Machine-learning estimates, not calculations

{"formula": "wurtzite ZnO", "sg": "P63mc", "case": "In on Zn's site next to Mn on Zn's site", "xc": "ML-HSE06", "stabilization energy of the pair in In_Zn(+1) + Mn_Zn(0) → In_Zn–Mn_Zn(+1) [eV]": 0.1}
{"formula": "bulk 2H-MoS2", "case": "Ti on Mo's site next to Zr on Mo's site", "xc": "surrogate HSE06", "energy released by the reaction Ti_Mo(0) + Zr_Mo(-2) + h⁺ → Ti_Mo–Zr_Mo(-1) [eV]": 0.3}
{"formula": "α-Al2O3", "sg": "R-3c", "case": "In_Al substitutional defect next to substitutional C on the Al site", "xc": "estimated HSE06", "binding energy, neutral complex from neutral partners [eV]": 0.45}
{"formula": "monoclinic ZrO2", "case": "germanium substituting for zirconium next to a Cu_i interstitial", "xc": "estimated HSE06", "reaction energy gain for Ge_Zr(-2) + Cu_i(-1) → Ge_Zr–Cu_i(-3) [eV]": 0.3}
{"formula": "tetragonal rutile SnO2", "case": "Ta-on-Sn substitution directly beside the C interstitial", "xc": "estimated HSE06", "binding energy associated with Ta_Sn(+1) + C_i(+2) → Ta_Sn–C_i(+3) [eV]": -0.31}
{"formula": "hexagonal La2O3", "case": "nearest-neighbour pair of Lu at a site normally held by La and the Te-on-O substitution", "xc": "surrogate HSE06", "reaction energy gain for Lu_La(0) + Te_O(+2) → Lu_La–Te_O(+2) [eV]": 0.71}
{"formula": "c-BN", "case": "gallium substituting for nitrogen beside a chlorine atom occupying a nitrogen site", "xc": "ML-HSE06", "complex binding energy with E_F at mid-gap [eV]": 1.37}
{"formula": "zinc-blende GaAs", "case": "Sn_Ga-K_i complex", "xc": "ML-predicted HSE06", "binding energy associated with Sn_Ga(+1) + K_i(+1) → Sn_Ga–K_i(+2) [eV]": -0.28}
{"formula": "zinc-blende CdTe", "case": "O on the Te sublattice directly beside F occupying one Te site", "xc": "estimated HSE06", "defect-pair binding energy for F_Te(-1) + O_Te(0) → F_Te–O_Te(-1) [eV]": 0.37}
{"formula": "ZrSiO4", "sg": "I41/amd", "case": "substitutional Hf on the Zr sublattice beside substitutional Ga on the Si sublattice", "xc": "estimated HSE06", "binding energy of the -1 complex [eV]": 0.08}
{"formula": "fluorite CaF2", "case": "Nb on Ca's site next to interstitial Li", "xc": "ML-predicted HSE06", "binding energy for Nb_Ca(-1) + Li_i(-1) → Nb_Ca–Li_i(-2) [eV]": 1.31}
{"formula": "bixbyite In2O3", "sg": "Ia-3", "case": "F_O substitutional defect in the first coordination shell of a single Co interstitial", "xc": "estimated HSE06", "binding energy at E_F = mid-gap [eV]": -0.76}
{"formula": "zinc-blende SiGe", "case": "F at a site normally held by Si paired with the B-on-Si substitution at nearest-neighbour distance, an ordered alloy", "xc": "estimated HSE06", "binding energy (positive if they attract) (between neutral defects) [eV]": 1.11}
{"formula": "rock-salt MgO", "case": "In on the Mg sublattice directly beside an extra H atom between lattice sites", "xc": "ML-HSE06", "fixed-charge binding energy (q = 0) [eV]": 0.84}
{"formula": "HfO2", "sg": "Pca21", "case": "Mg on Hf's site next to W on Hf's site", "xc": "ML-predicted HSE06", "association energy for Mg_Hf(-2) + W_Hf(+2) → Mg_Hf–W_Hf(0) [eV]": 0.98}
{"formula": "4H-SiC", "sg": "P63mc", "case": "nearest-neighbour configuration of one F atom in place of a host C atom and Cl at a site normally held by Si", "xc": "surrogate HSE06", "binding energy associated with Cl_Si(+2) + F_C(+2) → Cl_Si–F_C(+4) [eV]": 0.82}
{"formula": "α-quartz SiO2", "sg": "P3221", "case": "S occupying one O site immediately neighbouring Hf on the Si sublattice", "xc": "ML-estimated HSE06", "binding energy (positive if they attract) (Fermi level at mid-gap) [eV]": 0.08}
{"formula": "alpha-quartz GeO2", "case": "Zn at a site normally held by Ge adjacent to one N atom in an interstitial position", "xc": "estimated HSE06", "binding energy of the pair in charge state +2 [eV]": 1.97}
{"formula": "β-Ga2O3", "case": "nearest-neighbour configuration of Al substituting for Ga and N at a site normally held by O", "xc": "surrogate HSE06", "complex binding energy, Al_Ga(0) + N_O(+4) → Al_Ga–N_O(+4) [eV]": -0.55}
{"formula": "rhombohedral LaAlO3", "case": "nearest-neighbour configuration of Ge at a site normally held by La and the Ge_Al substitutional defect", "xc": "ML-estimated HSE06", "binding energy evaluated at the conduction band's bottom [eV]": 0.35}
{"formula": "2H-WS2", "case": "potassium replacing a tungsten atom paired with silicon substituting for sulfur", "xc": "ML-predicted HSE06", "pair binding energy for a Fermi level at mid-gap [eV]": 1.39}
{"formula": "InGaZnO4", "sg": "P2/m", "case": "complex of Cd at a Zn site and Mg on the Zn site, an ordered alloy", "xc": "ML-estimated HSE06", "binding energy (positive if they attract) (between neutral defects) [eV]": 0.04}
{"formula": "cubic BAs", "case": "Cl on the As sublattice immediately neighbouring the As-on-B substitution", "xc": "ML-predicted HSE06", "binding energy of the pair in charge state 0 [eV]": 1.68}
{"formula": "wurtzite BeO", "case": "nearest-neighbour pair of Si substituting for O and a single Ba atom replacing Be", "xc": "ML-estimated HSE06", "pair binding energy (Ba_Be(0) + Si_O(+6) → Ba_Be–Si_O(+6)) [eV]": 3.35}